Within ML-DFT (r2SCAN), Y7TiMn6N10 (yttrium titanium manganese nitride) (P6_3/mmc) is found to have a G of 104 GPa.
The (11-1) surface of Y2W4Al3C3 (yttrium tungsten aluminum carbide) (C2/c) was studied in ML-DFT (r2SCAN), where its adsorption energy of OH calculated with the r²SCAN functional equals -2.15 eV.
The (130) surface of Tb4MgS2 (terbium magnesium sulfide) (Cmcm) was studied in ML-RPBE, where its E_ads(H) from RPBE equals -0.93 eV.
Within ML-r2SCAN+rVV10 with HSE06 band edges, the ThGe(100)/Sr2NI(10-14) interface (remark: this method failed a lab check) is found to have an electron barrier height of 1.12 eV.
bilayer LiOH was studied in ML-r2SCAN+rVV10 (remark: this method failed a lab check), where its work of separation W_sep equals 0.307 J/m^2.
Within ML-r2SCAN+U, Ca2Mo3O8 (calcium molybdenum oxide) (P4/mcc) is found to have a heat of formation of -2.43 eV/atom.
Within ML-DFT (r2SCAN), crystalline TaZrC2 on top of ZrO2, with 2 O/nm² at the interface (remark: a learned potential made the glass; this method failed a lab check) is found to have an effective gate work function φm,eff of 4.66 eV.
O4Se6Si5 (I-4) was studied in ML-r2SCAN and PBEsol, where its total (electronic + ionic) dielectric constant equals 4.54.
Within ML-r2SCAN with HSE06 band edges, V_Cl in Cl6O4Pr3Ta (P6_3/m) (remark: further charges may be stable; 4f levels left out) is found to have a trap level Et − Ev (0/-) of 4.84 eV.
a-Y21Se22S57 was studied in ML-r2SCAN+rVV10 (remark: a learned potential made the glass), where its Young's modulus E equals 29.3 GPa.
Within ML-DFT (r2SCAN), Zn2ZrTiN4 (zinc zirconium titanium nitride) (Pc) is found to have a predicted band gap Eg of 2.38 eV.
amorphous 35.5Y2O3·19.8Ta2O5·34.7TiO2·9.9Nb2O5 was studied in ML-DFT (r2SCAN) (remark: a learned potential made the glass), where its static k value equals 21.7.